Approximate values from a learned model (not first-principles results)

At the ML-r²SCAN with HSE06 band edges level, the Cl_Se defect in TlSbSe2 [Cc, monoclinic] (remark: further charges may be stable) shows a transition level ε(+1/0) measured from the VBM of 1.02 eV. At the ML-r²SCAN+rVV10 with HSE06 band edges level, the Si_Ga defect in AgZnGaTe3 [Cm, monoclinic] (remark: further charges may be stable) shows a transition level ε(+1/0) measured from the VBM of 0.84 eV. According to ML-r²SCAN with HSE06 band edges, Al on Be's site in Zn2BeO3 [Imm2] (remark: further charges may be stable) has a transition level ε(+1/0) measured from the VBM of 3.51 eV. According to ML-r²SCAN with HSE06 band edges, the H_i defect in Sc2Te2S [P-1, triclinic] (remark: further charges may be stable) has a transition level ε(+1/0) measured from the VBM of 0.80 eV. According to ML-DD-RSH-CAM, the Va_N defect in indium mononitride (InN) [Fm-3m, cubic] (remark: further charges may be stable) has a transition level ε(+1/0) measured from the VBM of 0.98 eV. At the ML-r²SCAN+rVV10 with HSE06 band edges level, the As_Ga defect in ordered Ga0.5Al0.5As [P2_1, monoclinic] (remark: further charges may be stable) shows a transition level ε(+1/0) measured from the VBM of 0.84 eV. According to ML-DFT-HSE06, In on Cd's site in Cu2CdGeSe4 [I-42m] (remark: further charges may be stable) has a transition level ε(+1/0) measured from the VBM of 0.85 eV. According to ML-DFT-HSE06, the Se_As defect in zinc diarsenide (ZnAs2) [P4_32_12, tetragonal] (remark: further charges may be stable) has a transition level ε(+1/0) measured from the VBM of 1.30 eV. According to ML-r²SCAN with HSE06 band edges, the N_O defect in scandium orthotantalate (ScTaO4) [Pnc2, orthorhombic] (remark: further charges may be stable) has a transition level ε(+1/0) measured from the VBM of 1.64 eV. According to ML-DD-RSH-CAM, the Tm_Sr defect in Sr3SnSe4 [I-43m, cubic] (remark: further charges may be stable; 4f levels left out) has a transition level ε(+1/0) measured from the VBM of 2.42 eV. At the ML-DFT-HSE06 level, the W_Ta defect in tantalum oxide nitride (TaON) [P2_1/c, monoclinic] (remark: further charges may be stable) shows a transition level ε(+1/0) measured from the VBM of 2.46 eV. At the ML-r²SCAN+rVV10 with HSE06 band edges level, the F_S defect in barium zirconium trisulfide (BaZrS3) [Pnma, orthorhombic] (remark: further charges may be stable) shows a transition level ε(+1/0) measured from the VBM of 1.80 eV. According to ML-r²SCAN with HSE06 band edges, the Ga_N defect in Sr2GaN2F [Pnma, orthorhombic] (remark: further charges may be stable) has a transition level ε(+1/0) measured from the VBM of 1.26 eV. According to ML-DFT-HSE06, the Te_i defect in ordered Cd0.75Zn0.25Te [P-43m, cubic] (remark: further charges may be stable) has a transition level ε(+1/0) measured from the VBM of 0.33 eV. At the ML-r²SCAN+rVV10 with HSE06 band edges level, the Al_Zn defect in ZnSnSbAs [Cc, monoclinic] (remark: further charges may be stable) shows a transition level ε(+1/0) measured from the VBM of 0.51 eV. At the ML-DD-RSH-CAM level, the Sb_Ge defect in ordered GeSe0.5S0.5 [P2_1/m, monoclinic] (remark: further charges may be stable) shows a transition level ε(+1/0) measured from the VBM of 1.28 eV. At the ML-DFT-HSE06 level, C on Se's site in BaSe2 [C2/c] (remark: further charges may be stable) shows a transition level ε(+1/0) measured from the VBM of 0.78 eV. At the ML-DFT-r2SCAN level, the S_N defect in boron nitride (BN) [P6_3/mmc, hexagonal] (remark: further charges may be stable) shows a transition level ε(+1/0) measured from the VBM of 4.03 eV. At the ML-r²SCAN with HSE06 band edges level, Hf on Ho's site in BaHo2Si3O10 [P21/m] (remark: further charges may be stable; 4f levels left out) shows a transition level ε(+1/0) measured from the VBM of 5.88 eV. At the ML-r²SCAN+rVV10 with HSE06 band edges level, the W_Ge defect in ordered GeTe0.75Se0.25 [R3m, rhombohedral] (remark: further charges may be stable) shows a transition level ε(+1/0) measured from the VBM of 0.19 eV. At the ML-DFT-HSE06 level, the N_O defect in calcium dioxide (CaO2) [C2/c, monoclinic] (remark: further charges may be stable) shows a transition level ε(+1/0) measured from the VBM of 1.49 eV. At the ML-r²SCAN+rVV10 with HSE06 band edges level, the Cl_S defect in molybdenum(IV) sulfide (MoS2) [R3m, rhombohedral] (remark: further charges may be stable) shows a transition level ε(+1/0) measured from the VBM of 1.02 eV. According to ML-DD-RSH-CAM, interstitial H in Li4WO5 [P-1] (remark: further charges may be stable) has a transition level ε(+1/0) measured from the VBM of 4.99 eV. According to ML-DD-RSH-CAM, the Ni_Zn defect in AgZn2AlS4 [I-42m, tetragonal] (remark: further charges may be stable) has a transition level ε(+1/0) measured from the VBM of 0.74 eV. At the ML-DD-RSH-CAM level, the Mo_i defect in gallium mononitride (GaN) [P6_3mc, hexagonal] (remark: further charges may be stable) shows a transition level ε(+1/0) measured from the VBM of 3.08 eV. According to ML-DFT-HSE06, the Va_O defect in Sc2VO4(PO4) [I-4m2, tetragonal] (remark: further charges may be stable) has a transition level ε(+1/0) measured from the VBM of 3.82 eV. According to ML-r²SCAN with HSE06 band edges, antisite arsenic on the lutetium sublattice in scheelite-type lutetium arsenate (remark: further charges may be stable) has a transition level ε(+1/0) measured from the VBM of 1.18 eV. According to ML-DD-RSH-CAM, the Ag_i defect in cubic hafnium tungstate (remark: further charges may be stable) has a transition level ε(+1/0) measured from the VBM of 5.72 eV. At the ML-r²SCAN+rVV10 with HSE06 band edges level, the F_S defect in BaAl2GeS6 [P1, triclinic] (remark: further charges may be stable) shows a transition level ε(+1/0) measured from the VBM of 2.19 eV. At the ML-DFT-HSE06 level, the Br_Se defect in In3AsSe6 [P-1, triclinic] (remark: further charges may be stable) shows a transition level ε(+1/0) measured from the VBM of 1.27 eV. At the ML-DFT-HSE06 level, Ge on S's site in SnGeS2 [R3m] (remark: further charges may be stable) shows a transition level ε(+1/0) measured from the VBM of 0.09 eV. According to ML-DFT-HSE06, the Br_O defect in GeSi2O6 [C2/c, monoclinic] (remark: further charges may be stable) has a transition level ε(+1/0) measured from the VBM of 4.17 eV.